Values estimated by a neural network for known or invented materials (not calculations).

Calculations on C2/m NbSb2(20-1) on P63mc CdBr2(0001) [4H polytype] with ML-r²SCAN+rVV10 yield a minimum atom–atom distance between film and substrate of 3.69 Å.

Calculations on a film of trigonal dititanium oxide (01-11) on orthorhombic nickel monosilicide (001) with ML-r²SCAN+rVV10 yield a minimum atom–atom distance between film and substrate of 2.17 Å.

Calculations on a film of indium monoselenide (0001) (P6₃/mmc) on trigonal tellurium(10-10) with ML-r²SCAN+rVV10 yield a minimum atom–atom distance between film and substrate of 3.50 Å.

With ML-r²SCAN+rVV10, we obtain for a film of bcc tantalum(110) on tetragonal germanium dioxide (100) a minimum atom–atom distance between film and substrate of 1.98 Å.

Calculations on C2/m MgV2O6(001) on R3c LiTaO3(11-20) with ML-r²SCAN+rVV10 yield a minimum atom–atom distance between film and substrate of 1.85 Å.

Calculations on a film of monoclinic Pd₅B₂(11-1) on hexagonal tungsten carbide (10-11) with ML-r²SCAN+rVV10 yield a minimum atom–atom distance between film and substrate of 1.98 Å.

Calculations on a film of tetragonal titanium hydride (101) on hexagonal cadmium(10-10) with ML-r²SCAN+rVV10 yield a minimum atom–atom distance between film and substrate of 2.34 Å.

With ML-r²SCAN+rVV10, we obtain for a film of cubic iridium(111) on rhombohedral MgPSe₃(0001) a minimum atom–atom distance between film and substrate of 2.34 Å.

With ML-r²SCAN+rVV10, we obtain for Im-3m W(110) on P63/mcm Ti5Si3(10-10) a minimum atom–atom distance between film and substrate of 2.48 Å.

Calculations on a film of trigonal silicon nitride (10-10) on cubic CoGa(110) with ML-r²SCAN+rVV10 yield a minimum atom–atom distance between film and substrate of 1.87 Å.

With ML-r²SCAN+rVV10, we obtain for a film of cubic boron phosphide (110) on tetragonal Ag₂BaGeS₄(100) a minimum atom–atom distance between film and substrate of 1.88 Å.

Calculations on a film of half-Heusler ZrCoBi(110) on monoclinic arsenic triselenide (010) with ML-r²SCAN+rVV10 yield a minimum atom–atom distance between film and substrate of 2.32 Å.